Values estimated by a neural network for known or invented materials (not calculations).

Crystal  Method  Remark  Work of separation [J/m²]
fluorite-type NiSi2(111) on a cubic VN(100) substrate  ML-r2SCAN+rVV10  this method failed a lab check  1.6
MAX-phase Ti2AlN(10-10) on a Te2SeO7(010) (Pmn21) substrate  ML-r2SCAN+rVV10  this method failed a lab check  1.8
orthorhombic SrN6(001) on a trigonal SrMg2Sb2(10-11) substrate  ML-r2SCAN+rVV10  this method failed a lab check  0.4
cubic RuAl(110) on a tetragonal BaO2(001) substrate  ML-r2SCAN+rVV10  this method failed a lab check  2.7
Pnma PbBr2(100) on Fd-3m MgAl2O4(100)  ML-r2SCAN+rVV10  this method failed a lab check  1.3
orthorhombic Y4C5(010) on a hexagonal PbI2(0001) substrate  ML-r2SCAN+rVV10  this method failed a lab check  0.9
rock-salt KF(100) on a cubic LaRh2(100) substrate, fit 4  ML-r2SCAN+rVV10  this method failed a lab check  0.8
tetragonal Cu2ZnGeS4(001) on a tetragonal Bi2O2Se(101) substrate  ML-r2SCAN+rVV10  this method failed a lab check  0.6
cubic TiW(111) [bcc (111)] on a cubic PbS(100) substrate  ML-r2SCAN+rVV10  this method failed a lab check  2.9
cubic Mo3Ge(100) on a cubic SrO(100) substrate  ML-r2SCAN+rVV10  this method failed a lab check  1.4
β-Ta2N(0001) on a cubic KCl(100) substrate  ML-r2SCAN+rVV10  this method failed a lab check  0.5
fcc Pd(110) on a hexagonal Zr5Si3(10-11) substrate  ML-r2SCAN+rVV10  this method failed a lab check  5.2
tetragonal BaSrTi2O6(100) [perovskite (110)] on a hexagonal CaTa4O11(11-20) substrate  ML-r2SCAN+rVV10  this method failed a lab check  1.7
cubic SrF2(110) on an orthorhombic LiC(011) substrate  ML-r2SCAN+rVV10  this method failed a lab check  0.7
cubic Pd3Sn(111) on an α-BiTaO4(010) substrate  ML-r2SCAN+rVV10  this method failed a lab check  0.7
cubic ScS(100) on a cubic RbF(100) substrate  ML-r2SCAN+rVV10  this method failed a lab check  0.4
orthorhombic CsS(011) on a cubic Li2Te(110) substrate, fit 3  ML-r2SCAN+rVV10  this method failed a lab check  0.3
hexagonal Ta3AlC2(0001) on a rock-salt HoS(100) substrate  ML-r2SCAN+rVV10  this method failed a lab check  2.3
tetragonal La2O2Te(103) on a tetragonal MgSiAs2(001) substrate  ML-r2SCAN+rVV10  this method failed a lab check  0.9
cubic Sc3InN(111) on a cubic CoSi2(111) substrate  ML-r2SCAN+rVV10  this method failed a lab check  3.6
P3121 AlPO4(10-10) on F-43m InP(110)  ML-r2SCAN+rVV10  this method failed a lab check  0.5
R-3m NaInSe2(10-14) on P21/c ZrO2(111), fit 2  ML-r2SCAN+rVV10  this method failed a lab check  0.7
tetragonal CrO2(100) on a tetragonal LaOBr(001) substrate  ML-r2SCAN+rVV10  this method failed a lab check  0.3
tetragonal Sn(110) on a hexagonal Ti2InN(10-10) substrate  ML-r2SCAN+rVV10  this method failed a lab check  1.4